Machine-learning estimates, not calculations

compound  symmetry  case  theory  result
cubic gallium monoarsenide  -  substitutional C impurity at the As site paired with the Be interstitial  ML-predicted HSE06 hybrid DFT  complex binding energy (positive if bound) for neutral defects 1.82 eV
bixbyite In2O3  Ia-3  Ca on In's site next to interstitial F  surrogate HSE06 hybrid DFT  complex binding energy (positive if bound) for (Ca_In-F_i)[-2] from Ca_In[-1] + F_i[-1] -0.02 eV
beta-trisilicon tetranitride  -  substitutional Na impurity at the Si site paired with a substitutional S impurity at the N site  ML-predicted HSE06 hybrid DFT  complex binding energy (positive if bound) for neutral defects 5.8 eV
diamond cubic elemental silicon  Fd-3m, #227  Co interstitial paired with the Ni interstitial  surrogate HSE06 hybrid DFT  complex binding energy (positive if bound) for (Co_i-Ni_i)[+1] from Co_i[+1] + Ni_i[0] 0.11 eV
zinc-blende SiGe  F-43m  Sr on Ge's site next to a vacancy of Ge, an ordered alloy  surrogate HSE06 hybrid DFT  complex binding energy (positive if bound) for EF = Ev + Eg/2 2.19 eV
sapphire (aluminum(III) oxide)  -  substitutional La impurity at the Al site paired with a substitutional Sc impurity at the Al site  ML-estimated HSE06 hybrid DFT  complex binding energy (positive if bound) for neutral defects 0.22 eV
HfZrO4  Pc  C on Hf's site next to N on O's site, an ordered alloy  ML-HSE06 hybrid DFT  complex binding energy (positive if bound) for EF = Ev + Eg/2 1.1 eV
zinc-blende cadmium(II) telluride  -  substitutional N impurity at the Te site paired with the Fe interstitial  surrogate HSE06 hybrid DFT  complex binding energy (positive if bound) for EF = Ev + Eg/2 0.71 eV
HfO2  Pca21  Sc on Hf's site next to Si on Hf's site  ML-HSE06 hybrid DFT  complex binding energy (positive if bound) for EF = Ev + Eg/2 0.19 eV
bixbyite yttrium sesquioxide  -  Fe interstitial paired with the Ni interstitial  ML-estimated HSE06 hybrid DFT  complex binding energy (positive if bound) for n-type limit, EF = Ec 0.34 eV
gallium(III) antimonide-I  -  Ga-on-Sb antisite paired with the Cu interstitial  ML-HSE06 hybrid DFT  complex binding energy (positive if bound) for (Ga_Sb-Cu_i)[0] from Ga_Sb[-1] + Cu_i[+1] 0.61 eV
hexagonal lanthanum sesquioxide  -  substitutional C impurity at the O site paired with the F interstitial  ML-HSE06 hybrid DFT  complex binding energy (positive if bound) for (C_O-F_i)[+3] from C_O[+4] + F_i[-1] 1.69 eV
cubic diamond (carbon)  -  B substitutional paired with the Ni interstitial  ML-predicted HSE06 hybrid DFT  complex binding energy (positive if bound) for neutral defects 3.84 eV
molybdenite (moly disulfide)  P63/mmc, #194  substitutional C impurity at the S site paired with a substitutional Y impurity at the Mo site  estimated HSE06 hybrid DFT  complex binding energy (positive if bound) for neutral defects 0.88 eV
low quartz (silicon(IV) oxide)  -  substitutional Se impurity at the O site paired with an O vacancy defect  estimated HSE06 hybrid DFT  complex binding energy (positive if bound) for (Se_O-Vac_O)[-2] from Se_O[0] + Vac_O[-1] + e⁻ 1.07 eV
ceria (CeO2)  Fm-3m  Cl on O's site next to F on O's site  ML-predicted HSE06 hybrid DFT  complex binding energy (positive if bound) for (Cl_O-F_O)[+2] from Cl_O[+1] + F_O[+1] 0.13 eV